Learned estimates of DFT results.

amorphous Al75Y21Ge4 oxynitride with 35% N was studied in ML-r2SCAN+rVV10 (remark: a learned potential made the glass), where its Young's modulus E equals 155 GPa. PuCu$_{2}$Si$_{2}$ in I4/mmm was studied in ML-DFT-r2SCAN, where its free-carrier plasma frequency equals 2.65 eV. Within ML-DFT-r2SCAN, dilute-limit Si incorporation in Ti in P6$_{3}$/mmc is found to have a ΔH$_{sol}$ (elemental solute reference) of -1.37 eV. Within ML-r2SCAN+rVV10, Bi(0001) deposited on Hf-terminated SrHfO$_{3}$(101) (remark: this method failed a lab check) is found to have an ideal work of separation of 0.45 J/m². Within ML-DFT-r2SCAN, Ba$_{3}$YCeTaO$_{9}$ in C2/m is found to have an estimated bandgap of 2.56 eV. Within ML-DD-RSH-CAM, Sb-site Te in BaSb$_{2}$B$_{2}$O$_{7}$ in R32 (remark: further charges may be stable) is found to have a (−/0) defect level above the top of the valence band of 4.00 eV. Within ML-DFT-r2SCAN, CsSnClO6 in P6322 is found to have an effective mass of a hole (m*$_{h}$) of 10.5 m0. Within ML-r2SCAN+rVV10, GeAt$_{2}$ in P-3m1 is found to have a conduction-band effective mass of 0.224 m0. Within ML-DFT-r2SCAN, Ti3Ni5Si2 in P4/mbm is found to have a modulus of rigidity (G) of 85 GPa. CdF2·2H2O in C2/m was studied in ML-r2SCAN+rVV10, where its conduction-band effective mass equals 0.49 m0. Within ML-DFT-r2SCAN, YNbP2 in P63/mmc is found to have a bulk elastic modulus of 130 GPa. Within ML-DFT-r2SCAN, Pd$_{2}$ZrTe$_{3}$ in P-6m2 is found to have a bulk elastic modulus of 78 GPa. Pnma CoB(210) on R-3m BaSiF6(11-20) was studied in ML-r2SCAN+rVV10 with HSE06 band edges (remark: this method failed a lab check), where its Schottky barrier to the conduction band equals 4.50 eV. Within ML-DFT-r2SCAN, Ta$_{14}$Nb$_{4}$AlB$_{4}$Mo in P-3 is found to have an estimated bandgap of 0.00 eV. single-layer MoS$_{2}$/Ga(010) was studied in ML-r2SCAN+rVV10, where its unrelaxed W$_{sep}$ equals 0.53 J/m². Within ML-DFT-r2SCAN, a neutral Ga vacancy defect in Ca$_{2}$Al$_{4}$Ga$_{3}$ in Cmce (Ga-rich chemical potentials) is found to have an energy of formation of 0.97 eV.